Rough figures, taken from calculations and perturbed at random

P migration by the interstitial mechanism in SiGe (space group F-43m) (ordered zinc-blende, charge -1) was studied in approximate r2SCAN, where its migration barrier for 3D diffusion equals 0.54 eV.
Migration of the Ru interstitial in hexagonal tungsten(IV) sulfide (space group P63/mmc) (bulk 2H, neutral, unpaired electrons: 2) was studied in approximate r2SCAN, where its E_mig within the (0 0 1) plane equals 0.48 eV.
Migration of the Mg interstitial in rhombohedral aluminum(III) oxide (space group R-3c) (corundum, +2 charge state) was studied in approximate r2SCAN, where its migration barrier for 3D diffusion equals 2.86 eV.
Within approximate r2SCAN, migration of the Fe interstitial in tetragonal germanium(IV) oxide (space group P42/mnm) (rutile, +3 charge state, unpaired electrons: 1) (remark: By the program's test, r2SCAN's top is a crossing of two electronic states, and not a smooth saddle; If the spin changes on the way, to 3 unpaired electrons, the barrier in r2SCAN in the smaller cell could be as low as 1.03 eV; If the spin changes on the way, to 5 unpaired electrons, the barrier in r2SCAN could be as low as 0.42 eV; In HSE06 the form with 5 unpaired electrons is 0.19 eV lower, and its own barrier is 0.32 eV) is found to have an energy barrier for migration along [0 0 1] of 1.69 eV.